{"compound": "LaInO3(010) covered by CuZn(110)", "method": "ML-r2SCAN+rVV10 with HSE06 band edges", "n-type Schottky barrier [eV]": 1.89}
{"compound": "Zn6VO16P3", "space_group": "P1", "system": "scandium substitutional on vanadium (Sc(V))", "method": "an ML model of the study of a defect (r2SCAN, against HSE06's band edges)", "remark": "further charges may be stable", "defect formation energy (DFE) with E_F at the center of the band gap, under defect-favoring growth conditions [eV]": 3.85}